ML estimates (not calculations).

We ran ML-r2SCAN with HSE06's shift on amorphous Nb₁₄Si₁₀.₉Ba₉.₂O₆₅.₉ (remark: a learned potential made the glass; this method failed a lab check) and found that its estimated Tauc gap is 4.61 eV.